Estimated by a model fitted to DFT

crystal & theory & remark & result \\
\hline
MoSi₂(101)/CuAl(10-1) stack & estimated r2SCAN+rVV10 & - & ideal work of separation (W_sep) 3 J/m2 \\
Ti-terminated TiB₂(0001)/Sb(0001) interface & estimated r2SCAN+rVV10 & this method has passed no lab check, and failed one on pairs that react & separation work 2.48 J/m2 \\
tetragonal zirconia-type HfO₂(001)/Ir(111) interface & estimated r2SCAN+rVV10 & this method failed a lab check: a work of adhesion's change between two substrates & separation work 1.46 J/m2 \\
LaPd₃(111)/HfTe₃(001) stack & estimated r2SCAN+rVV10 & - & ideal work of separation (W_sep) 1.36 J/m2 \\